Estimates, from a fitted model

For each compound: ML-estimated enthalpy of formation [eV/atom]; ML-estimated melting temperature T_m [K]; ML-estimated highest zone-center phonon frequency [cm⁻¹]; ML-estimated modulus of rigidity [GPa]
P6/mmm PrCuNi4 is -0.26 1500 292 56
CaNi3Ge2C is -0.33 1300 623 47
YS2 (yttrium disulfide) is -2.00 1800 418 42
TmRuI6 is -0.81 800 221 8
Nb7C3 is -0.54 2700 647 110
SrInCl5 is -1.97 750 297 10
ZrAgSN is -1.16 1600 569 44
YCl (yttrium monochloride) is -1.82 1300 222 20